CoIn₂Se₄ [I4̄2m, #121] was studied in ML-r²SCAN+rVV10, where its density-of-states mass md* for holes equals 3.17 m0.
KYCdBr₆ [P3̄1c, #163] was studied in ML-r²SCAN+rVV10, where its density-of-states mass md* for holes equals 13.8 m0.